We used a machine-learned model to estimate what the named method would give for every value below; these are not calculations or measurements. Some random noise has been added.

If ML-estimated HSE is used for C on Ge's site next to interstitial Fe in diamond-cubic Ge (Fd-3m), the resulting binding energy (positive if they attract) (between neutral defects) is 1.6 eV.
Property: binding energy for neutral pair from neutral constituents (positive means attraction); system: Mo on Si's site next to interstitial Hf in diamond cubic Si (Fd-3m); ML-estimated HSE value: 2.3 eV.
For the binding energy of the complex (positive = bound) for neutral defects for Mg on Si's site next to Y on Si's site in diamond cubic Si (Fd-3m), the ML-estimated HSE value is 2.41 eV.
ML-estimated HSE | a vacancy decorated with two Bi on adjacent substitutional sites in diamond cubic Si (Fd-3m) with an extra ruthenium atom between lattice sites attached (remark: all defects neutral) | binding energy of the added interstitial | 2.3 eV
The overall binding energy that ML-estimated HSE assigns to the GeN2V cluster in diamond cubic Si (remark: all defects neutral) is 5.42 eV.
Result for Bi on Si's site next to W on Si's site in diamond cubic Si (Fd-3m), ML-estimated HSE level, complex binding energy (positive = bound) for neutral defects: 2.1 eV.
We consider interstitial fluorine held at a vacancy decorated with four Se on adjacent substitutional sites in elemental silicon-I, for which the ML-estimated HSE trapping energy (energy released when the neutral cluster binds one more neutral interstitial) is 1.1 eV.
Result for a Mnᵢ-Ag_Si pair in Si, ML-estimated HSE level, complex binding energy (isolated defects minus complex) for neutral pair from neutral constituents: 2.0 eV.
This section concerns Nb replacing Ge adjacent to an Ag interstitial in zinc blende GeSi (ordered alloy phase), whose binding energy (positive if they attract) (between neutral defects) in ML-estimated HSE is 1.85 eV.
Result for As_Ge-Li_Si in zincblende SiGe (ordered alloy structure), ML-estimated HSE level, binding energy Eb for neutral defects (energy cost of separating the pair): 2.2 eV.
ML-estimated HSE neutral-interstitial binding energy for an extra platinum atom between lattice sites trapped by a dopant-vacancy complex of composition Si2V in diamond-cubic Ge (Fd-3m): 4.7 eV.
If you need the binding energy for neutral pair from neutral constituents (positive means attraction) for a substitutional gallium impurity at the silicon site neighboring chromium in an interstitial position (Ga_{Si}–Cr_{i}) in zinc-blende SiGe (ordered alloy), ML-estimated HSE gives about 1.41 eV.
